orthorhombic SnSr2S4 (#40) by ML-r2SCAN and r2SCAN+rVV10 → static dielectric constant 11.3